ML-r2SCAN+rVV10 predicts that amorphous 58Bi2O3-42Al2O3 (mol%) (remark: a learned potential made the glass) has a Young's modulus of 65 GPa.